Machine-learning estimates, not calculations

{"compound": "Mg (10-11) on top of Ba3P4 (110)", "method": "ML-r2SCAN+rVV10", "remark": "this method failed a lab check: work of separation", "work of separation per unit area [J m⁻²]": 0.78}
{"compound": "Cmcm CrB(010) on I4/mcm Co2B(110)", "method": "ML-r2SCAN+rVV10", "work of separation per unit area [J m⁻²]": 5.55}
{"compound": "PdCoO2 (0001) on top of V3Ge (110)", "method": "ML-r2SCAN+rVV10", "work of separation per unit area [J m⁻²]": 5.64}
{"compound": "AlP (100) on top of BaTe3 (001)", "method": "ML-r2SCAN+rVV10", "work of separation per unit area [J m⁻²]": 1.7}